Note: every value here is a machine-learned estimate of the named method's result; none was calculated or measured. Some random noise has been added.

For Cu(001) in contact with Sb2O3(100) (valentinite structure) across an interface containing an amount of Cl equivalent to 2/3 ML (remark: not checked against measurements), the work of separation after relaxation at the estimated r2SCAN level of theory is 0.3 J/m².
[estimated r2SCAN] The segregation energy for Pd at an interstitial site where NbRh3 meets Si(001) (remark: an idealized interface) is about -1.68 eV.
Based on estimated HSE06, the pair binding energy (neutral charge states, negative if unbound) for one Cu atom in place of a host Si atom paired with a single Cr atom replacing Si at nearest-neighbour distance in Si (Fd-3m) is estimated at 0.9 eV.
If you need the relaxed adhesion energy (work per area to split the interface, minimized over which surface keeps the impurity) for an overlayer of Sn(100) on NbN(001) (rock salt structure) with F impurities at 1.2e15 cm⁻² at the buried interface (remark: this method has passed no lab check, and failed one on pairs that react), estimated r2SCAN+rVV10 gives about 0.9 J/m2.
The estimated r2SCAN+rVV10 value of the work of separation (relaxed separated slabs minus the joined interface, per unit area, with the impurity on its preferred side) for Cr(110) deposited over 5.0 atoms/nm² of S on rhombohedral oxyfluoride-type YOF(0001) (remark: this method failed a lab check: a work of adhesion's change between two substrates) is 0.31 J/m2.
For a system consisting of the amorphous Al0.6Ti0.4O1.7/Si(001) interface with the Cr interstitial (remark: an idealized interface; a learned potential made the glass), the estimated r2SCAN solute segregation energy (energy with the dopant at its preferred interface site less that with it in the semiconductor) is -0.3 eV.
With exchange and correlation described by estimated r2SCAN, the relaxed work of separation for a film of RuAl(110) on tungsten carbide-type MoC(10-10) with 4.1 atoms/nm² of Mg at the interface (remark: not checked against measurements) is 1.8 J/m².
We consider the Pt interstitial at the interface of Si(111) with an overlayer of VCoSi (remark: an idealized interface), for which the estimated r2SCAN segregation energy per dopant atom is -1.8 eV.
Note on the Bi(0001)-on-ZrSiO4(101) (zircon structure) interface carrying Mg at 8.8 atoms per nm² (remark: not checked against measurements): work of adhesion (energy per area to part the interface into relaxed surfaces, leaving the impurity where the energy is lower) with estimated r2SCAN is about 1.18 J/m2.
Within estimated HSE06, the pair binding energy (energy of the isolated neutral defects minus that of the neutral pair) for the Ge_Zn substitutional defect in the first coordination shell of the Co interstitial in zinc-blende ZnSe comes to 1.4 eV.
For the interface segregation energy for one Pt atom in an interstitial position at the interface that Si(001) forms with Ni (fcc) (remark: an idealized interface), the estimated r2SCAN value is about -2.1 eV.
For a pair of adjacent defects in SiGe, ordered as zinc blende (the real alloy is random) comprising substitutional Pd on the Ge site and the Cu_Ge substitutional defect, estimated HSE06 gives the pair stabilization energy (energy saved by combining two neutral defects into a neutral complex) as 0.40 eV.
Q: What is the estimated r2SCAN energy of segregation (dopant at the optimal interface site minus dopant in the semiconductor) for Cu at an interstitial site at the interface between Mg and Si(111) (remark: an idealized interface)? A: about -1.3 eV.
The predicted bulk-to-interface segregation energy for a single Mo interstitial in the interfacial region of ScSi/Si(111) (remark: an idealized interface), using estimated r2SCAN, is about -1.7 eV.
Evaluating the bulk-to-interface transfer energy (dopant energy at the best interface site minus that in the semiconductor) for one Cl atom in an interstitial position at the junction of Er and Si(111) (remark: an idealized interface) with estimated r2SCAN gives about -6.89 eV.
According to estimated r2SCAN, the solute segregation energy (energy with the dopant at its preferred interface site less that with it in the semiconductor) for Sc at an interstitial site at the PtIn2/Ge(110) interface (remark: an idealized interface) equals -2.55 eV.
Our estimated HSE06 estimate of the incremental binding energy (separate cluster and interstitial minus the combined complex, all neutral) for the S interstitial held at the dopant-decorated vacancy Sb4V in Si (Fd-3m) is about 0.1 eV.
At the estimated r2SCAN level, the best-site segregation energy (interface minus semiconductor interior) for a single Ni interstitial at the FeGe (FeSi type)/Ge(001) interface (remark: an idealized interface) is -1.6 eV.
